Rough figures, taken from calculations and perturbed at random

We ran approximate HSE06 on La on the Hf sublattice and the Sc_Hf substitutional defect side by side in monoclinic HfO2 (remark: the host may rearrange around La_Hf–Sc_Hf(0)) and found that its E_B (neutral) is 1.1 eV.

We ran approximate HSE06 on the Hf_Al-Si_Al pair in α-Al2O3 and found that its neutral-state association energy is 3.68 eV.

When the Hf_Al-Hf_Al complex in wurtzite AlN is calculated with approximate HSE06, the pair binding energy at total charge -1 is 1.68 eV.